Output of a DFT surrogate for real and hypothetical materials

[ML-r2SCAN with HSE06's shift] a-Si₀.₆₆P₀.₁₉Al₀.₁₅O₂.₀₂ (remark: a learned potential made the glass; this method failed a lab check): estimated Tauc gap = 7.5 eV
[ML-HSE] Zr8Co2CuOs2Pt (P4mm): estimated band gap E_g = 0.0 eV